These calculated values have been blurred a little, so none is exact

Crystal & Space group & System & Theory & Remark & Result \\
\hline
silicon & - & silver on the silicon site next to interstitial hydrogen & approximate HSE06 & at or just beyond a band edge in HSE06 & transition level below conduction band (-1/-2) 0.07 eV \\
h-BN & P63/mmc & V_B defect and Si occupying one B site on neighbouring sites & approximate HSE06 & v_B can rearrange into a lower defect & charge-neutral pair binding energy 4.75 eV \\
quartz-type GeO2 & - & interstitial W atom, q = +2 & approximate HSE06 & r2SCAN's barrier changed by +0.51 eV from the smaller supercell to the larger, so it may not be converged in the cell's size; In r2SCAN a form with the displaced host atom further from the guest, or the host further rearranged, lies up to 0.1 eV below the lowest compact form & hopping barrier for long-range diffusion (along [0 0 1]) 1.61 eV \\
hexagonal GaN & - & Cd substituting for Ga adjacent to B substituting for Ga & approximate HSE06 & - & binding energy for E_F pinned at mid-gap 0.33 eV \\
wurtzite AlN & P63mc & vacant N site in the first coordination shell of an empty Al lattice site & approximate HSE06 & at or just beyond a band edge in HSE06 & transition level above valence band (-2/-3) 6.18 eV \\
monoclinic HfO2 & - & diffusing Cu interstitials [+1] & approximate HSE06 & - & energy barrier for diffusion (excluding formation) (within the (1 0 0) plane) 1.78 eV \\
ZrSiO4 & I41/amd & vacant Si site & approximate HSE06 & the host may rearrange around v_Si(-1); v_Si can rearrange into a lower defect & -1/-4 level relative to the VBM 2.72 eV \\
beta-Si3N4 & - & first-neighbour pair formed by B occupying one Si site and the C_Si substitutional defect & approximate HSE06 & - & reaction energy gain for B_Si(0) + C_Si(+1) → B_Si–C_Si(+1) 0.7 eV \\
wurtzite ZnO & - & Cu_Zn-Li_i pair & approximate HSE06 & - & position of the +1/0 level above the VBM 1.34 eV \\
zinc-blende GaP & F-43m & complex of a hydrogen atom at an interstitial site and a hydrogen interstitial & approximate HSE06 & at or just beyond a band edge in HSE06 & transition level below conduction band (+2/0) 2.46 eV \\
diamond-cubic Ge & - & S atom occupying a Ge site & approximate HSE06 & - & position of the +1/0 level above the VBM 0.36 eV \\
monoclinic ZrO2 & P21/c & substitutional Sc on the Zr site in the first coordination shell of the N-on-O substitution & approximate HSE06 & - & ε(+2/+1) referenced to the valence band edge 1.93 eV \\